Surrogate-model predictions for real and hypothetical materials

With ML-r2SCAN, we obtain for a dilute Ti solute in Ir in Fm-3m a solution enthalpy referenced to the pure solute element of -2.86 eV.
Calculations on MnZn$_2$In$_5$Pd$_{13}$Au$_3$ in P4/mmm with ML-r2SCAN yield a predicted electronic band gap of 0.00 eV.